At the ML-GW (G₀W₀@HSE06) level, Be1 Cd2 Se2 Te1 in Cmc21 shows a predicted E_gap of 2.75 eV. According to ML-DFT-HSE06, N8 O6 P6 Te3 in P-3 has a predicted E_gap of 2.75 eV. According to ML-DFT-HSE06, Cl4 Rb1 Sr1 Tl1 in P21/m has a predicted E_gap of 5.26 eV. According to ML-DFT-HSE06, Ba3 La1 S6 Y1 in R-3c has a predicted E_gap of 3.31 eV. At the ML-DFT-HSE06 level, C3H6BrLiN2 in P21/c shows a predicted E_gap of 5.97 eV. According to ML-DFT-HSE06, As32 Be15 Ni16 Sn1 in P-4 has a predicted E_gap of 0.00 eV. At the ML-HSEsol level, Cd1 Cl2 I4 In4 in P4/mnc shows a predicted E_gap of 1.90 eV. At the ML-DFT-HSE06 level, Cs3 O9 Y5 in C2/c shows a predicted E_gap of 4.70 eV. According to ML-DFT-HSE06, Al1 Ga2 O6 Ru1 in P21/m has a predicted E_gap of 2.27 eV. At the ML-DFT-HSE06 level, Am1 S1 Sb1 Zn1 in P4/nmm shows a predicted E_gap of 0.00 eV. At the ML-DFT-HSE06 level, Ba1 Bi2 Mg1 O9 Ti2 in P1 shows a predicted E_gap of 3.79 eV. According to ML-DFT-HSE06, Cl4 F5 H13 O2 Ru1 Zn1 in Cmc21 has a predicted E_gap of 4.07 eV. According to ML-DFT-HSE06, Cd4 Cu1 Se5 in I-4m2 has a predicted E_gap of 0.00 eV. According to ML-DFT-HSE06, NaAgMgSiO4 in P21/m has a predicted E_gap of 3.29 eV. According to ML-DFT-HSE06, In1 Li1 Mg3 Te5 in P1 has a predicted E_gap of 2.72 eV. At the ML-DD-r²SCANH with spin-orbit coupling level, Ca1 N2 O2 Zr2 in Cmc21 shows a predicted E_gap of 3.21 eV. At the ML-DFT-HSE06 level, O4 Rb2 Sr1 Th1 in P2/m shows a predicted E_gap of 4.48 eV. At the ML-DD-RSH-CAM with spin-orbit coupling level, As1 O6 Sb3 in Pc shows a predicted E_gap of 4.65 eV. According to ML-DD-RSH-CAM with spin-orbit coupling, Ag1 Be2 In6 O1 Sb1 Se9 in P1 has a predicted E_gap of 1.53 eV. At the ML-DFT-HSE06 level, Cs2 Sb7 Tl1 in P-1 shows a predicted E_gap of 1.23 eV. According to ML-DFT-HSE06, Pu1 Rb4 S8 Sc3 in R-3m has a predicted E_gap of 2.26 eV. According to ML-G0W0 with spin-orbit coupling, Al2 Li1 Sb1 Se2 in P63mc has a predicted E_gap of 2.57 eV. At the ML-DFT-HSE06 level, Ge1 La24 O60 Ti11 in Pm shows a predicted E_gap of 5.06 eV. According to ML-DFT-HSE06, Er2TlInPb2F12 in Cc (remark: 4f levels left out) has a predicted E_gap of 4.77 eV. At the ML-G0W0 with spin-orbit coupling level, Al2 Bi1 F1 O5 Pb1 in P42/m shows a predicted E_gap of 4.01 eV. At the ML-DFT-HSE06 level, Se4 Sn1 Zr1 in P-3m1 shows a predicted E_gap of 0.62 eV. According to ML-DFT-HSE06, Ge3 La2 Pt1 Rh2 in Pmma has a predicted E_gap of 0.00 eV. According to ML-DFT-HSE06, LiUBr5 in C2/c has a predicted E_gap of 3.04 eV. At the ML-DD-r²SCANH with spin-orbit coupling level, Ag1 In2 P1 S2 in Cm shows a predicted E_gap of 1.28 eV. According to ML-DFT-HSE06, Bi2 Ca1 O8 Ta1 in Cmmm has a predicted E_gap of 0.00 eV. At the ML-DFT-HSE06 level, Ag1 Al2 Li1 Mg2 Si1 Te8 in P21/c shows a predicted E_gap of 2.15 eV. According to ML-DD-RSH-CAM with spin-orbit coupling, Na4YPu3S8 in R-3m has a predicted E_gap of 2.90 eV.